Estimates, from a fitted model

Columns: ML-estimated band gap energy [eV]; ML-estimated ΔH_f [eV/atom]; ML-estimated room-temperature thermal conductivity [W m⁻¹ K⁻¹]; ML-estimated highest phonon frequency [cm-1]; ML-estimated melting point [K]
HfS1.95Te0.05 (P-3m1) = 1.76 -1.75 5.8 333 1800
La2P2IO9 = 5.23 -2.99 2.4 1103 1700
SnZr0.61Ti0.39Se3 (tin zirconium titanium selenide) = 0.80 -1.00 0.79 273 1200
Ag2O2Sr = 2.78 -1.33 1.4 472 1400
YAg3Se3 (yttrium silver selenide) = 1.11 -0.84 0.49 202 1300
BaLa2Zn0.94Ni0.06O5 = 4.19 -3.16 1.8 642 2000
K2Sb8Se13 = 1.20 -0.41 0.71 224 820
PbSe0.05S0.95 = 0.45 -0.50 1.6 79.8 1300
Hg3BiS4Cl (P63mc) = 2.10 -0.39 0.44 351 890
Mg1.05Fe0.02Ga1.94O4 (magnesium iron gallium oxide) = 4.82 -2.55 11 724 2100
Nd3W(FO2)3 (P63/m) = 3.86 -3.54 1.7 840 1900
AlSb2Se4Cl = 1.47 -0.62 0.73 362 870
Na6GaP2As = 1.32 -0.58 1.4 327 1100
cubic Ga0.1AsAl0.9 (F-43m, no. 216) = 2.23 -0.57 23 385 1700
Li2SrZr0.7Hf0.3S4 = 2.74 -1.89 1.5 416 1600
In0.25B1.75S3 = 2.64 -0.52 2.8 1000 910
K2CdTe4Ge = 1.37 -0.68 0.67 230 980
Be4SO7 = 8.29 -2.61 9 1362 1500
K2CdSiS4 = 3.50 -1.20 1.0 531 1200
hexagonal CdS0.95O0.05 (P6_3mc, no. 186) = 2.34 -0.78 7.0 342 1600
AgSbPbSe3 = 0.76 -0.31 0.35 184 870
Tl2CuBiO3 (thallium copper bismuth oxide) = 1.38 -0.86 0.9 579 890
Mg0.95Cd0.05Ni2Se3 = 0.69 -0.63 1.9 286 1200
TiSn0.98Hg0.02O3 (titanium tin mercury oxide) = 1.82 -2.55 5.7 716 1200
Ba3Ho2(PSe4)4 = 2.17 -1.15 0.73 445 1200
Ag3TaS4 = 2.61 -0.54 1.0 405 1100
CaTl4Br6 = 3.27 -1.23 0.29 141 680
MgTe0.92S0.08 = 3.39 -1.11 3.6 301 1400
Na0.91Cu0.09In5S8 (sodium copper indium sulfide) = 2.08 -0.81 2.0 354 1300
Dy3Al0.5Si0.95Ge0.05S7 = 2.61 -1.86 1.0 554 1600
MnCu2GeO4 = 2.00 -1.45 2.6 745 1300
Li2.4Na0.6NbTe2S2 = 1.86 -1.02 1.2 480 890